Surrogate-model predictions

| crystal | space group | system | method | result |
|---|---|---|---|---|
| baddeleyite-type HfO2 | - | complex formed by N in an interstitial position and a Sn-for-Hf substitution | surrogate HSE06 | binding energy (positive = bound) for (Sn_Hf-N_i)^{-3} formed from Sn_Hf^{0} + N_i^{-3} 0.41 eV |
| Si-I | - | complex formed by N in an interstitial position and a substitutional Au impurity | ML-predicted HSE06 | binding energy (positive = bound) for (Au_Si-N_i)^{0} formed from Au_Si^{0} + N_i^{0} 1.46 eV |
| 4H-SiC | P6_3mc | complex formed by a P-for-C substitution and a Ca-for-C substitution | ML-predicted HSE06 | binding energy (positive = bound) for (Ca_C-P_C)^{+2} formed from Ca_C^{+1} + P_C^{+1} -0.02 eV |
| 2H-AlN | - | complex formed by a Zr-for-Al substitution and a W-for-Al substitution | ML-predicted HSE06 | binding energy (positive = bound) for (W_Al-Zr_Al)^{-2} formed from W_Al^{-1} + Zr_Al^{-1} 1.31 eV |